Estimated by a model fitted to DFT

Pnma ScAlO$_{3}$(110) covered by P6$_{3}$/mmc Ti$_{3}$Al(0001) by ML-estimated r2SCAN+rVV10 (remark: this method failed a lab check: work of separation) → interfacial work of separation 2.2 J/m²
R$\bar{3}$ Ba$_{2}$BiSbO$_{6}$(01$\bar{1}$2) covered by Cmcm NiB(010) by ML-estimated r2SCAN+rVV10 (remark: this method failed a lab check: work of separation) → interfacial work of separation 0.7 J/m²
Fm$\bar{3}$m TiN(100) covered by Fm$\bar{3}$m NbC(100) by ML-estimated r2SCAN+rVV10 → interfacial work of separation 1.3 J/m²
Pm$\bar{3}$m ThTe(110) covered by P2$_{1}$/m Ir$_{4}$Si$_{5}$(001) by ML-estimated r2SCAN+rVV10 → interfacial work of separation 2.3 J/m²
P-421m BaS3(001) on Fm-3m CaO(100) by ML-estimated r2SCAN+rVV10 → interfacial work of separation 0.3 J/m²
P$\bar{3}$m1 Tm$_{2}$O$_{2}$S(0001) covered by Pm$\bar{3}$n V$_{3}$Si(100) by ML-estimated r2SCAN+rVV10 (remark: this method failed a lab check: work of separation) → interfacial work of separation 2.3 J/m²
P$\bar{3}$m1 CaZn$_{2}$P$_{2}$(0001) covered by I$\bar{4}$2d CuInSe$_{2}$(101) by ML-estimated r2SCAN+rVV10 → interfacial work of separation 0.6 J/m²
Pm$\bar{3}$m MgAg(100) covered by I4/m Hf$_{5}$Te$_{4}$(110) by ML-estimated r2SCAN+rVV10 → interfacial work of separation 1.2 J/m²